# A fitted model's guesses for real and hypothetical materials

Al0.0625Ga0.9375As0.5625Sb0.4375/Al0.75Ga0.25As0.25Sb0.75 grown on GaAs0.4375Sb0.5625(110)
functional: ML-HSE06 + SOC
remark: this method failed a lab check
hole barrier from the first layer into the second: 0.01 eV

AlxGa1−xAs (x = 0.625)/Sn grown on GaSb(001)
functional: ML-HSE06 + SOC
remark: this method failed a lab check
hole barrier from the first layer into the second: -0.41 eV

AlSb/InP1−xSbx (x = 0.3125) grown on InAs(110)
functional: ML-HSE06 + SOC
remark: this method failed a lab check
hole barrier from the first layer into the second: 0.13 eV

In0.6875Al0.3125As0.75P0.25/ZnxMg1−xSe (x = 0.375) grown on InP(110)
functional: ML-HSE06 + SOC
remark: this method failed a lab check
hole barrier from the first layer into the second: 1.31 eV

Al0.75Ga0.25As/Al0.375Ga0.625As0.9375P0.0625 on GaAs(001)
functional: ML-HSE06 + SOC
remark: this method failed a lab check
hole barrier from the first layer into the second: -0.20 eV

In0.625Ga0.375As0.6875P0.3125/AlAs1−xSbx (x = 0.1875) grown on GaP0.3125Sb0.6875(001)
functional: ML-HSE06 + SOC
remark: this method failed a lab check
hole barrier from the first layer into the second: 0.10 eV

AlAs/Al0.75Ga0.25Sb on GaSb(001)
functional: ML-HSE06 + SOC
remark: this method failed a lab check
hole barrier from the first layer into the second: -0.53 eV

Zn0.9375Cd0.0625S0.6875Te0.3125/Si grown on Si0.5Ge0.5(001)
functional: ML-HSE06 + SOC
remark: this method failed a lab check
hole barrier from the first layer into the second: -0.30 eV

GaP/In0.25Al0.75As0.375P0.625 on GaAs(001)
functional: ML-HSE06 + SOC
remark: this method failed a lab check
hole barrier from the first layer into the second: 0.38 eV

In0.5Al0.0625Ga0.4375As/Al0.625Ga0.375As on In0.75Al0.25As(001)
functional: ML-HSE06 + SOC
remark: this method failed a lab check
hole barrier from the first layer into the second: 0.12 eV

In0.25Al0.3125Ga0.4375N/GaN grown on GaN(0001)
functional: ML-HSE06 + SOC
remark: this method failed a lab check
hole barrier from the first layer into the second: 0.07 eV

AlxGa1−xAs (x = 0.375)/MgS grown on GaP(001)
functional: ML-HSE06 + SOC
remark: this method failed a lab check
hole barrier from the first layer into the second: 2.49 eV

InxGa1−xAs (x = 0.25)/In0.5Ga0.5As0.8125P0.1875 grown on InP(001)
functional: ML-HSE06 + SOC
remark: this method failed a lab check
hole barrier from the first layer into the second: 0.13 eV

AlxGa1−xN (x = 0.1875)/Mg0.0625Cd0.125Zn0.8125O grown on AlN(0001)
functional: ML-HSE06 + SOC
remark: this method failed a lab check
hole barrier from the first layer into the second: -0.30 eV

In0.625Ga0.375P/In0.125Ga0.875As on In0.8125Ga0.1875As0.3125P0.6875(110)
functional: ML-HSE06 + SOC
remark: this method failed a lab check
hole barrier from the first layer into the second: -0.43 eV

Si1−xGex (x = 0.5625)/Si1−xGex (x = 0.40625) grown on Si0.25Ge0.75(001)
functional: ML-HSE06 + SOC
remark: this method failed a lab check
hole barrier from the first layer into the second: 0.08 eV